ML-DFT (r2SCAN) gives orthorhombic manganese orthosilicate (space group No. 74) a Curie–Weiss temperature of -327 K.